Machine-learning estimates, not calculations

compound; theory; remark; result
Pnma SrNbO3(010) on Fm-3m Rh(111); ML-predicted r2SCAN+rVV10; -; separation work 3.34 J/m^2
Mg (0001) on a rhenium trioxide-structured ReO3 (110) substrate; ML-predicted r2SCAN+rVV10; this method has passed no lab check, and failed one on pairs that react; ideal work of separation (W_sep) 2.16 J/m^2
hexagonal NbAu2 (11-20)/hexagonal MoN (10-10) interface; ML-predicted r2SCAN+rVV10; -; separation work 3.39 J/m^2
cubic ZrRu (110)/tetragonal Zr2Si (001) interface; ML-predicted r2SCAN+rVV10; -; separation work 3.64 J/m^2
TaN (10-10) (P-62m)/rhombohedral InF3 (11-20) interface; ML-predicted r2SCAN+rVV10; this method failed a lab check: work of separation; separation work 2.78 J/m^2
Pu2C3-type Y2C3 (110)/rhombohedral Bi2Se3 (0001) interface; ML-predicted r2SCAN+rVV10; this method failed a lab check: work of separation; separation work 2.08 J/m^2
hexagonal Pd2Si (10-10)/cubic ScPt (110) interface; ML-predicted r2SCAN+rVV10; -; separation work 2.98 J/m^2
cubic Pd13Te3 (100)/bcc Ta (100) interface; ML-predicted r2SCAN+rVV10; -; separation work 5.45 J/m^2